Machine-learning estimates (not calculations).

| Formula | Theory | Remark | Modulus of elasticity [GPa] |
|---|---|---|---|
| a-La–Al–Y–Ca–O–N (13.9 at.% La, 13.5 at.% Al, 7.6 at.% Y, 7.2 at.% Ca, 54.4 at.% O and 3.5 at.% N) | ML-r2SCAN+rVV10 | a learned potential made the glass | 92 |
| a-Zr–Hf–La–Sr–O (20 at.% Zr, 6.7 at.% Hf, 6.7 at.% La, 1.8 at.% Sr and 65 at.% O) | ML-r2SCAN+rVV10 | a learned potential made the glass | 120 |
| amorphous Sn4Se91S5 | ML-r2SCAN+rVV10 | a learned potential made the glass | 11.8 |
| amorphous FeZrB alloy (atomic ratio Fe:Zr:B = 75:6:19) | ML-DFT (r2SCAN) | a learned potential made the glass; the modulus is about 15% above a fully relaxed glass's | 161 |
| a-Si–La–B–O–N (22.4 at.% Si, 16 at.% La, 7.3 at.% B, 2.7 at.% O and 51.5 at.% N) | ML-r2SCAN+rVV10 | a learned potential made the glass | 128 |
| a-TiSbSe (atomic ratio Ti:Sb:Se = 8:24:68) | ML-r2SCAN+rVV10 | a learned potential made the glass | 21.0 |
| amorphous C49H51 at 2.853 g/cm³ | ML-r2SCAN+rVV10 | a learned potential made the glass | 536 |
| a-AlNiH (atomic ratio Al:Ni:H = 49:31:20, 2.305 g/cm3) | ML-r2SCAN+rVV10 | a learned potential made the glass | 136 |
| a-Si–Ba–B–Y–O–N (30.7 at.% Si, 5 at.% Ba, 3.8 at.% B, 2.5 at.% Y, 22 at.% O and 35.9 at.% N) | ML-r2SCAN+rVV10 | a learned potential made the glass | 122 |
| a-K–Si–O (35.1 at.% K, 15.8 at.% Si and 49.1 at.% O) | ML-r2SCAN+rVV10 | a learned potential made the glass | 32.9 |
| a-ZrAsSe (atomic ratio Zr:As:Se = 37:22:41) | ML-r2SCAN+rVV10 | a learned potential made the glass | 59 |
| a-ZrNOH (atomic ratio Zr:N:O:H = 43:16:4:37, 2.348 g/cm3) | ML-r2SCAN+rVV10 | a learned potential made the glass | 152 |
| a-WBC (atomic ratio W:B:C = 29:15:56) | ML-DFT (r2SCAN) | a learned potential made the glass; the modulus is about 15% above a fully relaxed glass's | 240 |
| a-Nb–Ti–Ta–O (18.6 at.% Nb, 7.1 at.% Ti, 3.8 at.% Ta and 70.4 at.% O) | ML-r2SCAN+rVV10 | a learned potential made the glass | 80 |
| amorphous W63Al26Ti11 oxide | ML-r2SCAN+rVV10 | a learned potential made the glass | 46.1 |
| a-Ta–Ti–O (20.4 at.% Ta, 9.6 at.% Ti and 70.1 at.% O) | ML-r2SCAN+rVV10 | a learned potential made the glass | 97 |
| amorphous Al72H28 at 2.789 g/cm³ | ML-r2SCAN+rVV10 | a learned potential made the glass | 153 |
| a-AsSbSe (atomic ratio As:Sb:Se = 36:16:48) | ML-r2SCAN+rVV10 | a learned potential made the glass | 17.8 |
| amorphous In58Sn27Ag15 oxide | ML-r2SCAN+rVV10 | a learned potential made the glass | 104 |
| a-Ta–Al–Ba–O (18.2 at.% Ta, 10.1 at.% Al, 5.4 at.% Ba and 66.2 at.% O) | ML-r2SCAN+rVV10 | a learned potential made the glass | 84 |
| amorphous NbZrB alloy (atomic ratio Nb:Zr:B = 46:42:12) | ML-DFT (r2SCAN) | a learned potential made the glass; the modulus is about 15% above a fully relaxed glass's | 89 |
| a-SnAsSbTe (atomic ratio Sn:As:Sb:Te = 31:14:19:36) | ML-r2SCAN+rVV10 | a learned potential made the glass | 27.9 |
| amorphous CaZrLa alloy (atomic ratio Ca:Zr:La = 65:28:7) | ML-DFT (r2SCAN) | a learned potential made the glass; the modulus is about 15% above a fully relaxed glass's | 22.1 |
| a-Zn–Ga–Sn–O (27.7 at.% Zn, 8.4 at.% Ga, 7.9 at.% Sn and 56 at.% O) | ML-r2SCAN+rVV10 | a learned potential made the glass | 105 |
| a-InSiPTe (atomic ratio In:Si:P:Te = 76:6:5:13) | ML-r2SCAN+rVV10 | a learned potential made the glass | 39.3 |
| amorphous B56Sr24Y20 oxynitride with 43% N | ML-r2SCAN+rVV10 | a learned potential made the glass | 67 |
| a-Al–Te–Ti–O (22.6 at.% Al, 10.8 at.% Te, 3.7 at.% Ti and 62.9 at.% O) | ML-r2SCAN+rVV10 | a learned potential made the glass | 100 |
| amorphous Fe84Zr12B4 | ML-DFT (r2SCAN) | a learned potential made the glass; the modulus is about 15% above a fully relaxed glass's | 129 |
| a-Si–P–Y–O (29 at.% Si, 2.3 at.% P, 2 at.% Y and 66.7 at.% O) | ML-r2SCAN+rVV10 | a learned potential made the glass | 66 |
| amorphous Cu46H54 at 1.435 g/cm³ | ML-r2SCAN+rVV10 | a learned potential made the glass | 44.4 |
| a-GaGeTeS (atomic ratio Ga:Ge:Te:S = 8:51:11:30) | ML-r2SCAN+rVV10 | a learned potential made the glass | 46.8 |
| a-HfBNH (atomic ratio Hf:B:N:H = 5:22:29:44, 2.007 g/cm3) | ML-r2SCAN+rVV10 | a learned potential made the glass | 124 |